Estimated by a model fitted to DFT

According to estimated r²SCAN+rVV10, orthorhombic PdF<sub>4</sub> (100) covered by hexagonal ScB<sub>2</sub> (0001) (remark: this method failed a lab check: work of separation) has a work of interfacial separation of 9.2 J/m².
At the estimated r²SCAN+rVV10 level, cubic InP (110) covered by cubic Fe (100) (remark: this method failed a lab check: work of separation) shows a work of interfacial separation of 2.4 J/m².
At the estimated r²SCAN+rVV10 level, Sc(0001) on YSi(111) (CrB structure) (remark: this method has passed no lab check, and failed one on pairs that react) shows a work of separation (WoS) of 2.5 J/m².
According to estimated r²SCAN+rVV10, trigonal MgAl<sub>2</sub>C<sub>2</sub> (10-11) covered by TiSi<sub>2</sub> (001) [Cmcm] (remark: this method failed a lab check: work of separation) has a work of interfacial separation of 1.8 J/m².
At the estimated r²SCAN+rVV10 level, the NiAl (110)–W<sub>2</sub>B (101) (CuAl2 structure) interface (remark: this method has passed no lab check, and failed one on pairs that react) shows a work of separation (WoS) of 4 J/m².
At the estimated r²SCAN+rVV10 level, tetragonal NbPd<sub>3</sub> (001) covered by hexagonal LaGa<sub>2</sub> (10-12) shows a work of interfacial separation of 2.9 J/m².
At the estimated r²SCAN+rVV10 level, the Ag (001)–OsO<sub>2</sub> (110) (rutile structure) interface (remark: this method has passed no lab check, and failed one on pairs that react) shows a work of separation (WoS) of 1.5 J/m².
At the estimated r²SCAN+rVV10 level, cubic SrTl (111) covered by cubic LaMg (110) shows a work of interfacial separation of 1.4 J/m².
At the estimated r²SCAN+rVV10 level, body-centered cubic Nb (110) covered by cubic Co<sub>2</sub>MnGa (110) shows a work of interfacial separation of 4.6 J/m².
At the estimated r²SCAN+rVV10 level, orthorhombic Ca<sub>3</sub>SiO (110) covered by cubic BP (111)B shows a work of interfacial separation of 1.7 J/m².
According to estimated r²SCAN+rVV10, the Co (0001)–LaScO<sub>3</sub> (001) (orthorhombic perovskite structure) interface (remark: this method failed a lab check: a work of adhesion's change between two substrates) has a work of separation (WoS) of 1.5 J/m².
According to estimated r²SCAN+rVV10, cubic SrS (100) covered by orthorhombic CdP<sub>2</sub> (100) has a work of interfacial separation of 0.5 J/m².
According to estimated r²SCAN+rVV10, tetragonal W<sub>2</sub>B (101) covered by C49 ZrSi<sub>2</sub> (001) has a work of interfacial separation of 4.1 J/m².
At the estimated r²SCAN+rVV10 level, rhombohedral RbDyO<sub>2</sub> (0001) covered by cubic BaS (100) shows a work of interfacial separation of 0.2 J/m².
At the estimated r²SCAN+rVV10 level, monoclinic Al<sub>2</sub>O<sub>3</sub> (100) covered by orthorhombic MgB<sub>4</sub> (001) shows a work of interfacial separation of 0.9 J/m².
According to estimated r²SCAN+rVV10, cubic KCl (100) covered by tetragonal CdZnTe<sub>2</sub> (001) [zincblende (100)] has a work of interfacial separation of 0.3 J/m².
At the estimated r²SCAN+rVV10 level, rhombohedral NiTiO<sub>3</sub> (0001) covered by hexagonal ZrB<sub>2</sub> (0001) (remark: this method failed a lab check: work of separation) shows a work of interfacial separation of 3 J/m².
At the estimated r²SCAN+rVV10 level, B2 PrHg (110) covered by GdFeO3-type SrRuO<sub>3</sub> (010) shows a work of interfacial separation of 4 J/m².
At the estimated r²SCAN+rVV10 level, cubic PbSe (110) covered by tetragonal NbAs (001) (remark: this method failed a lab check: work of separation) shows a work of interfacial separation of 2.2 J/m².
At the estimated r²SCAN+rVV10 level, cubic LaZn (110) covered by hexagonal ScB<sub>2</sub> (10-11) shows a work of interfacial separation of 2.5 J/m².
At the estimated r²SCAN+rVV10 level, cubic HoTe (100) covered by orthorhombic BaAg<sub>2</sub> (112) shows a work of interfacial separation of 1.1 J/m².
According to estimated r²SCAN+rVV10, cubic SrSe (100) covered by orthorhombic FeAl<sub>6</sub> (111) (remark: this method failed a lab check: work of separation) has a work of interfacial separation of 0.6 J/m².
At the estimated r²SCAN+rVV10 level, SiO<sub>2</sub> (001) [I-42d] covered by monoclinic ScNbO<sub>4</sub> (010) shows a work of interfacial separation of 2.5 J/m².
According to estimated r²SCAN+rVV10, P-6m2 WN(10-10) on F-43m GaN(110) (remark: this method failed a lab check: work of separation) has a work of interfacial separation of 1.1 J/m².